Estimated by a model fitted to DFT

Compound  Space group  Case  Theory  Remark  Result
4H-SiC  P63mc  Ag on C's site next to Ga on Si's site  estimated HSE06  -  equilibrium binding energy at mid-gap 0.42 eV
β-Si3N4  -  +1 state of the interstitial Mn atom  ML-estimated r2SCAN  -  hopping barrier for long-range diffusion 0.17 eV
C  Fd-3m  interstitial F next to interstitial vanadium (V, which isn't a vacancy)  ML-predicted HSE  shallow levels aren't counted  trap level Et − Ev (+/0) 2.97 eV
bixbyite Y2O3  -  Cu_Y substitutional defect directly beside one P atom in place of a host Y atom  ML-HSE06  shallow levels aren't counted  location of ε(-2/-4) above the valence band edge 5.17 eV
Hf0.5Zr0.5O2 in hafnia's polar orthorhombic form, with Hf and Zr in alternate (001) planes  -  P occupying one O site with B on the Hf sublattice as its nearest neighbour  ML-estimated HSE06  shallow levels aren't counted  thermodynamic -2/-4 level above the valence band 5.58 eV
bulk 2H-MoS2  -  complex of a single Mn interstitial and one Si atom in place of a host S atom at nearest-neighbour separation  surrogate HSE06  -  binding energy (positive if they attract) (Si_S(-1) + Mn_i(+2) → Si_S–Mn_i(+1)) 1.8 eV
alpha-Al2O3  R-3c  nearest-neighbor pair of Se replacing an O atom and F at an O site  ML-predicted HSE06  -  association energy for F_O(+1) + Se_O(+1) → F_O–Se_O(+2) -0.1 eV
monoclinic HfO2  -  Se_O + V_O complex in the -2 charge state  ML-estimated r2SCAN  -  kinetic barrier to long-range diffusion 3.48 eV
quartz-type GeO2  -  first-neighbour pair formed by In at a site normally held by Ge and P on the Ge sublattice  ML-predicted HSE06  shallow levels aren't counted  transition level below conduction band (+1/0) 4.79 eV
hafnon, HfSiO4  -  Be on Si's site next to N on O's site  surrogate HSE06  -  binding energy (attraction positive) for Be_Si(0) + N_O(+3) → Be_Si–N_O(+3) 5.17 eV
alpha-quartz silica  P3<sub>2</sub>21, no. 154  complex formed by phosphorus incorporated on the silicon sublattice and interstitial vanadium  ML-HSE06  -  binding energy (positive if they attract) (Fermi level at the valence band's top) -1.81 eV
A-La2O3  -  nearest-neighbour configuration of the Cu_i defect and the Zr-on-La substitution  ML-predicted HSE06  -  binding energy (positive if they attract) (Zr_La(-1) + Cu_i(-1) → Zr_La–Cu_i(-2)) 0.56 eV